Every entry in this file is a machine-learned estimate of what the listed functional would return, not a calculated or measured result. Some random noise has been added.

For the E_bind (neutral defects, energy cost of separating the pair) for the As(Ge)-Ti(Ge) complex in rutile GeO2 (P42/mnm, tetragonal), the surrogate HSE06 hybrid DFT value is about 0.8 eV.
Question: For the bismuth-sodium pair (Bi_Te–Naᵢ) in cubic CdTe, what is the binding energy of the complex (neutral pair from neutral constituents, energy cost of separating the pair) in surrogate HSE06 hybrid DFT? Answer: 1.64 eV.
Estimated binding energy (positive if they attract) (between neutral defects) for Bi substituting for N complexed with an interstitial O atom in β-Si3N4 (surrogate HSE06 hybrid DFT): about 4.2 eV.
Surrogate HSE06 hybrid DFT puts the binding energy E_b (neutral defects, > 0 is attractive) for the Ni-F pair (Ni_{Zn}–F_{i}) in cubic zinc selenide at 2.55 eV.
In the surrogate HSE06 hybrid DFT description of the $\mathrm{Cr_{Sn}}$–$\mathrm{Li_{i}}$ complex in α-tin(II) oxide (P4/nmm, no. 129), the E$_b$ for neutral pair from neutral constituents (energy cost of separating the pair) is 1.1 eV.
The surrogate HSE06 hybrid DFT E_bind (neutral pair from neutral constituents, > 0 is attractive) for a S-for-O substitution neighboring a Zn-for-Mg substitution in rock-salt MgO is 1.23 eV.
Going by surrogate HSE06 hybrid DFT, the binding energy (positive if they attract) (between neutral defects) for N at the Se position adjacent to Cr in an interstitial position in 2H-tungsten(IV) selenide (P63/mmc) should be 1.6 eV.
In the case of Fe on Ga's site next to interstitial H in zinc-blende GaP (F-43m), the pair binding energy (positive means attraction) for neutral defects from surrogate HSE06 hybrid DFT is 1.7 eV.
